ML estimates for real and hypothetical materials:

Within ML-r²SCAN + SOC, BaAuSeF [P1] is found to have a spin-splitting coefficient α_VB of 0.2215 eV Å.

Within ML-r²SCAN + SOC, Sc3Bi4AsO12 [P212121] is found to have a spin-splitting coefficient α_VB of 0.0966 eV Å.

Within ML-r²SCAN + SOC, Zn3NbAs3O [Pnma] is found to have a spin-splitting coefficient α_VB of 0.0044 eV Å.

Within ML-r²SCAN + SOC, NaSr2AsI2 [Pmmn] is found to have a spin-splitting coefficient α_VB of 0.0000 eV Å.

C32H32Si6O2 [P-1] was studied in ML-r²SCAN + SOC, where its spin-splitting coefficient α_VB equals 0.0000 eV Å.

LiInTeO [P-1] was studied in ML-r²SCAN + SOC, where its spin-splitting coefficient α_VB equals 0.0000 eV Å.

Within ML-r²SCAN + SOC, cesium monoantimonide (CsSb) [P6] is found to have a spin-splitting coefficient α_VB of 0.1765 eV Å.

Within ML-r²SCAN + SOC, calcium yttrium zirconium fluoride (CaY3Zr3F23) [P21] is found to have a spin-splitting coefficient α_VB of 0.0629 eV Å.

NaScGe2Cl8 [P-1] was studied in ML-r²SCAN + SOC, where its spin-splitting coefficient α_VB equals 0.0000 eV Å.

barium scandium platinum oxide (Ba6Sc2Pt4O17) [P63/mmc] was studied in ML-r²SCAN + SOC, where its spin-splitting coefficient α_VB equals 0.0000 eV Å.

zinc yttrium molybdenum oxide (Zn3Y2MoO9) [P212121] was studied in ML-r²SCAN + SOC, where its spin-splitting coefficient α_VB equals 0.0878 eV Å.

Within ML-r²SCAN + SOC, In2H8N8Se6 [P-1] is found to have a spin-splitting coefficient α_VB of 0.0000 eV Å.

Within ML-r²SCAN + SOC, K2NaAlH2F4 [I4/mmm] is found to have a spin-splitting coefficient α_VB of 0.0000 eV Å.

Within ML-r²SCAN + SOC, Cs2OsO2I4 [I4/mmm] is found to have a spin-splitting coefficient α_VB of 0.0000 eV Å.

Within ML-r²SCAN + SOC, gallium molybdenum oxide (Ga6MoO12) [R-3] is found to have a spin-splitting coefficient α_VB of 0.0000 eV Å.

Within ML-r²SCAN + SOC, lithium yttrium scandium telluride (Li2YScTe4) [Cm] is found to have a spin-splitting coefficient α_VB of 0.0944 eV Å.